Estimated by a model fitted to DFT

Crystal  Theory  Remark  Work of separation [J/m²]
orthorhombic HfSi<sub>2</sub>(010) grown on tetragonal MoSi<sub>2</sub>(001)  ML-predicted r2SCAN+rVV10  -  3.5
Fm-3m La(111) on F-43m GaP(111)B  ML-predicted r2SCAN+rVV10  this method failed a lab check: work of separation  2.7
cubic NbN(100) grown on trigonal Sb<sub>2</sub>Te(0001)  ML-predicted r2SCAN+rVV10  -  0.8
orthorhombic Cu<sub>2</sub>SnTe<sub>3</sub>(010) grown on orthorhombic Ca<sub>2</sub>Si(100)  ML-predicted r2SCAN+rVV10  this method failed a lab check: work of separation  1.4
hexagonal BaAgP(0001) grown on hexagonal BN(0001)  ML-predicted r2SCAN+rVV10  -  0.4
hexagonal PtSn(10-10) grown on hexagonal LiO(0001)  ML-predicted r2SCAN+rVV10  this method failed a lab check: work of separation  1.7
hexagonal Ta<sub>2</sub>AlC(0001) grown on cubic Cu<sub>3</sub>VS<sub>4</sub>(110)  ML-predicted r2SCAN+rVV10  this method failed a lab check: work of separation  2.4
orthorhombic Pd<sub>3</sub>B(001) grown on C49 ZrSi<sub>2</sub>(001)  ML-predicted r2SCAN+rVV10  -  3.2
Li(110)/TiSi(210) (FeB type) interface  ML-predicted r2SCAN+rVV10  this method has passed no lab check, and failed one on pairs that react  1.8
rutile IrO<sub>2</sub>(100) grown on cubic RbBr(100)  ML-predicted r2SCAN+rVV10  this method failed a lab check: work of separation  0.4
P42/mnm TaO2(110) on R-3m Sb(0001)  ML-predicted r2SCAN+rVV10  -  0.5
perovskite KTaO<sub>3</sub>(110) grown on hexagonal CuScO<sub>2</sub>(11-22)  ML-predicted r2SCAN+rVV10  -  1.7
Pm-3m CoAl(100) on P-4m2 HgCdTe2(001) [zincblende (100)]  ML-predicted r2SCAN+rVV10  this method failed a lab check: work of separation  2.8
D88 Ti<sub>5</sub>Si<sub>3</sub>(0001) grown on cubic BeSe(111)A  ML-predicted r2SCAN+rVV10  this method failed a lab check: work of separation  2.4
scheelite-type ZrGeO<sub>4</sub>(112) grown on orthorhombic BaZnOS(110)  ML-predicted r2SCAN+rVV10  -  1.5
413 MAX phase AlTi<sub>4</sub>N<sub>3</sub>(0001) grown on cubic CaO(100)  ML-predicted r2SCAN+rVV10  this method failed a lab check: work of separation  0.9